formula, space group, theory, Re(ε) at 633 nm
ZrMgRhPd, F-43m, ML-DFT (r2SCAN), 0
CaGa2LaPd5, No. 123, ML-DFT (r2SCAN), -2
CdSbSc2, No. 38, ML-DFT (r2SCAN), 6
Hf3Al2, P4/mmm, ML-DFT (r2SCAN), 1
ordered Mg7.5Zn1.5Al0.5Ga0.5Au2, No. 123, ML-DFT (r2SCAN), -21
Cu10Mo3Nb2Si10, No. 26, ML-DFT (r2SCAN), 10
Ca3Mg2Zn2Pd3Pt, Cmcm, ML-DFT (r2SCAN), -11
Al8CrRh2, No. 71, ML-DFT (r2SCAN), 12
Sc2Zr2CBi2, I4/mmm, ML-DFT (r2SCAN), 6
Pt7Zn12, Pbam, ML-DFT (r2SCAN), -8
Ir12P7Zr2, No. 147, ML-DFT (r2SCAN), 13
As3BCaRh6, No. 187, ML-DFT (r2SCAN), 6